Q: What does ML-r2SCAN+rVV10 give for trigonal CsAu3Te2 in P-3m1, trigonal?
A: The elastic constant (C33) is 30 GPa.